# Predictions of a model fitted to DFT for possibly hypothetical materials (not first-principles results)

Nb₃S₄(101̄0) (P6₃/m)/Ag₂O₃(010) (Fdd2) junction, fit 2 by ML-r2SCAN+rVV10 (remark: this method failed a lab check) -> W_sep 4.60 J/m²
Ca(110) (Fm3̄m)/BaSrTi₂O₆(110) (I4mm) [perovskite (100)] junction by ML-r2SCAN+rVV10 (remark: this method failed a lab check) -> W_sep 2.64 J/m²
BaMg₂P₂(0001) (P3̄m1)/Ru(0001) (P6₃/mmc) junction by ML-r2SCAN+rVV10 (remark: this method failed a lab check) -> W_sep 2.28 J/m²
P-6m2 NbN(10-10) on P4/mmm TiAlN2(001) [rock salt (100)] by ML-r2SCAN+rVV10 (remark: this method failed a lab check) -> W_sep 3.63 J/m²
Cmcm YSi(010) on Fm-3m TiN(100) by ML-r2SCAN+rVV10 (remark: this method failed a lab check) -> W_sep 1.30 J/m²
I41md NbP(001) on Cmcm TaB(010) by ML-r2SCAN+rVV10 (remark: this method failed a lab check) -> W_sep 5.42 J/m²
Fm-3m NiO(100) on Fd-3m YNi2(100), fit 3 by ML-r2SCAN+rVV10 (remark: this method failed a lab check) -> W_sep 2.66 J/m²
Cs₂HgO₂(101) (I4/mmm)/BaO(100) (Fm3̄m) junction by ML-r2SCAN+rVV10 (remark: this method failed a lab check) -> W_sep 0.31 J/m²